Machine-learning estimates, not calculations

I4/mmm TiAl₃(001)/Pm3̄m ScPd₃(100) | ML-r2SCAN+rVV10 | work of separation 5.18 J/m²
I4/mmm ZrH2(101) on I-42d AgGaTe2(110) | ML-r2SCAN+rVV10 (remark: this method failed a lab check: work of separation) | work of separation 1.09 J/m²
Cmcm Zr₃AlN(001)/Pm3̄m LaMg(110) | ML-r2SCAN+rVV10 | work of separation 2.07 J/m²
Bi(0001)/V-terminated V₃Si(001) interface | ML-r2SCAN+rVV10 (remark: this method has passed no lab check, and failed one on pairs that react) | work of separation 1.78 J/m²
Ti(0001)/NbN(110) interface | ML-r2SCAN+rVV10 (remark: this method has passed no lab check, and failed one on pairs that react) | work of separation 4.63 J/m²
P6₃/mmc ScAl₃C₃(0001)/Fm3̄m Li₂S(111) | ML-r2SCAN+rVV10 | work of separation 1.77 J/m²
R3̄ ZnPdF₆(0001)/R3̄ ZnSnF₆(011̄2) | ML-r2SCAN+rVV10 | work of separation 0.21 J/m²
R3̄m B₆O(101̄1)/I4̄ InPS₄(100) | ML-r2SCAN+rVV10 | work of separation 1.83 J/m²
Pm3̄m ScAl₃(110)/I4/mcm CuAl₂(110) | ML-r2SCAN+rVV10 | work of separation 2.56 J/m²
Im3̄m Fe(110)/P3̄m1 Ag₂F(101̄0) | ML-r2SCAN+rVV10 | work of separation 2.17 J/m²
Cmcm ZrTe₅(010)/Pmmn RuB₂(100) | ML-r2SCAN+rVV10 | work of separation 1.1 J/m²
P6₃/mmc V₂GaC(0001)/I4/mmm RbAgO(110) | ML-r2SCAN+rVV10 (remark: this method failed a lab check: work of separation) | work of separation 3.12 J/m²